Predictions of a model fitted to DFT for possibly hypothetical materials

[ML-r2SCAN+rVV10] Zn2NiBi in R3m: ω_p,max = 6.35 eV
[ML-r2SCAN] Hf3Mn16Si4Ni4Ge2 in Immm, No. 71: ω_p,max = 1.86 eV
[ML-r2SCAN] ordered Ni3Ge0.75Sn0.25 in P4/mmm, No. 123: ω_p,max = 1.88 eV
[ML-r2SCAN] O2Ga2P in P-3m1, No. 164: ω_p,max = 5.69 eV
[ML-r2SCAN] IrBi6Hf6S6 in C2, No. 5: ω_p,max = 3.30 eV
[ML-r2SCAN] Ga4Sc3La in Pmma, No. 51: ω_p,max = 3.16 eV
[ML-r2SCAN+rVV10] RhAgO3 in P21/m, No. 11: ω_p,max = 1.54 eV
[ML-r2SCAN] In3ZrGa4 in I4/mmm, No. 139: ω_p,max = 6.00 eV